{"compound": "Ba3In2WO9", "space_group": "P-1", "system": "at 300 K", "method": "ML-r2SCAN", "κ_lat without phonon-isotope scattering [W/(m K)]": 2.23}
{"compound": "LiGeAsS", "space_group": "P4/nmm", "system": "at 300 K", "method": "ML-r2SCAN", "κ_lat without phonon-isotope scattering [W/(m K)]": 11.2}
{"compound": "PtWSe4", "space_group": "Pmma", "system": "temperature: 300", "method": "ML-r2SCAN+rVV10", "isotropic average of the lattice thermal conductivity tensor at 300 K without isotopic disorder (phonon Boltzmann equation, r2SCAN meta-GGA) [W/(m K)]": 21.8}
{"compound": "MoSeO", "space_group": "P42nm", "system": "temperature: 300", "method": "ML-r2SCAN+rVV10", "isotropic average of the lattice thermal conductivity tensor at 300 K without isotopic disorder (phonon Boltzmann equation, r2SCAN meta-GGA) [W/(m K)]": 42}
{"compound": "Sr2MnWO6", "space_group": "Fm-3m", "system": "at 300 K", "method": "ML-r2SCAN+U", "κ_lat without phonon-isotope scattering [W/(m K)]": 2.71}
{"compound": "SrBS2", "space_group": "C2/m", "system": "at 300 K", "method": "ML-r2SCAN+rVV10", "κ_lat without phonon-isotope scattering [W/(m K)]": 2.11}
{"compound": "RbNa2AlO3", "space_group": "Pmmn", "system": "at 300 K", "method": "ML-r2SCAN", "κ_lat without phonon-isotope scattering [W/(m K)]": 3.05}
{"compound": "Hf2MnBeO6", "space_group": "P41212", "system": "at 300 K", "method": "ML-r2SCAN", "κ_lat without phonon-isotope scattering [W/(m K)]": 5.7}
{"compound": "Sc4Mg3O9", "space_group": "R3", "method": "ML-r2SCAN", "isotropic average of the lattice thermal conductivity tensor at 300 K without isotopic disorder (phonon Boltzmann equation, r2SCAN meta-GGA) [W/(m K)]": 8.9}
{"compound": "Lu2ZrO5", "space_group": "P21/c", "method": "ML-r2SCAN", "isotropic average of the lattice thermal conductivity tensor at 300 K without isotopic disorder (phonon Boltzmann equation, r2SCAN meta-GGA) [W/(m K)]": 2.91}
{"compound": "BiCa2F", "space_group": "P4/nmm", "system": "at a temperature of 300 K", "method": "ML-r2SCAN", "κ_lat without phonon-isotope scattering [W/(m K)]": 2.64}
{"compound": "BaSr2Ge3O9", "space_group": "P-1", "system": "temperature: 300", "method": "ML-r2SCAN", "isotropic average of the lattice thermal conductivity tensor at 300 K without isotopic disorder (phonon Boltzmann equation, r2SCAN meta-GGA) [W/(m K)]": 1.56}
{"compound": "SrSiTeO6", "space_group": "P312", "method": "ML-r2SCAN", "isotropic average of the lattice thermal conductivity tensor at 300 K without isotopic disorder (phonon Boltzmann equation, r2SCAN meta-GGA) [W/(m K)]": 11.2}
{"compound": "Zn2SrFe2O6", "space_group": "I4/mmm", "system": "at 300 K", "method": "ML-r2SCAN+U", "κ_lat without phonon-isotope scattering [W/(m K)]": 4.1}
{"compound": "ordered Mg2Sn0.5Ge0.5", "space_group": "R-3m", "system": "at a temperature of 300 K", "method": "ML-r2SCAN", "κ_lat without phonon-isotope scattering [W/(m K)]": 5.8}
{"compound": "Be2Al3GaO8", "space_group": "P63/mmc", "system": "at 300 K", "method": "ML-r2SCAN", "κ_lat without phonon-isotope scattering [W/(m K)]": 29.9}
{"compound": "Hg3CaAs16", "space_group": "P1", "system": "temperature: 300", "method": "ML-r2SCAN", "isotropic average of the lattice thermal conductivity tensor at 300 K without isotopic disorder (phonon Boltzmann equation, r2SCAN meta-GGA) [W/(m K)]": 0.42}
{"compound": "Zn4HgTe3Se2", "space_group": "P-1", "system": "at a temperature of 300 K", "method": "ML-r2SCAN+rVV10", "κ_lat without phonon-isotope scattering [W/(m K)]": 1.82}
{"compound": "Pr3Al7Ga2O18", "space_group": "P21212", "method": "ML-r2SCAN", "isotropic average of the lattice thermal conductivity tensor at 300 K without isotopic disorder (phonon Boltzmann equation, r2SCAN meta-GGA) [W/(m K)]": 4.5}
{"compound": "Cr4Fe3Ge6RuO22", "space_group": "P21", "system": "at a temperature of 300 K", "method": "ML-r2SCAN+U", "κ_lat without phonon-isotope scattering [W/(m K)]": 8.9}
{"compound": "Na2Cu3O4", "space_group": "Immm", "system": "at 300 K", "method": "ML-r2SCAN", "κ_lat without phonon-isotope scattering [W/(m K)]": 8.4}
{"compound": "MgCaSbF", "space_group": "P4/nmm", "system": "temperature: 300", "method": "ML-r2SCAN", "isotropic average of the lattice thermal conductivity tensor at 300 K without isotopic disorder (phonon Boltzmann equation, r2SCAN meta-GGA) [W/(m K)]": 2.39}
{"compound": "YCsSiS4", "space_group": "P212121", "system": "at a temperature of 300 K", "method": "ML-r2SCAN+rVV10", "κ_lat without phonon-isotope scattering [W/(m K)]": 1.06}
{"compound": "IrTi2CaO8", "space_group": "Cmmm", "system": "at a temperature of 300 K", "method": "ML-r2SCAN", "κ_lat without phonon-isotope scattering [W/(m K)]": 7.3}